Surrogate-model predictions

cubic Ag (111) deposited on monoclinic LuNbO4 (110); surrogate r²SCAN+rVV10 (remark: this method failed a lab check: work of separation); work of separation per unit area 0.78 J/m²
P63/mmc Pt2Si3(0001) on Pnma Ir2Si(001); surrogate r²SCAN+rVV10; work of separation per unit area 3.36 J/m²
hexagonal YSi2 (11-20) deposited on rhombohedral RbErS2 (0001); surrogate r²SCAN+rVV10 (remark: this method failed a lab check: work of separation); work of separation per unit area 0.32 J/m²
orthorhombic HfSi (001) deposited on trigonal SrMg2N2 (10-11); surrogate r²SCAN+rVV10 (remark: this method failed a lab check: work of separation); work of separation per unit area 1.84 J/m²
orthorhombic FeAl6 (001) deposited on hexagonal Sr (0001); surrogate r²SCAN+rVV10; work of separation per unit area 1.83 J/m²
cubic ScPt3 (110) deposited on cubic Al (110); surrogate r²SCAN+rVV10; work of separation per unit area 5.59 J/m²
cubic YPt3 (100) deposited on trigonal Ba5Nb4O15 (0001); surrogate r²SCAN+rVV10 (remark: this method failed a lab check: work of separation); work of separation per unit area 1.03 J/m²
Pnma CaSnO3(001) on Fm-3m CaF2(110); surrogate r²SCAN+rVV10; work of separation per unit area 1.07 J/m²